Predictions of a model fitted to DFT for real and hypothetical materials (not simulated directly):

[ML-r2SCAN with HSE06 band edges] BaCo2S3 in C2, interstitial S, in the growth that favours it most (remark: further charges may be stable): E_form (E_F at midgap) = 0.94 eV
[ML-r2SCAN with HSE06 band edges] Sr2BiAlSe5 in Cmc21, vacant aluminum site (VAl), at the chemical potential limit most favorable to the defect (remark: further charges may be stable): E_form (E_F at midgap) = 0.64 eV
[ML-r2SCAN+rVV10 with HSE06 band edges] KNdS2 in R-3m, arsenic replacing sulfur (AsS), at the chemical potential limit most favorable to the defect (remark: further charges may be stable): E_form (E_F at midgap) = 1.33 eV
[ML-r2SCAN with HSE06 band edges] InAl3As4 in P-43m, Sn on As's site, in the growth that favours it most (remark: further charges may be stable): E_form (E_F at midgap) = 1.33 eV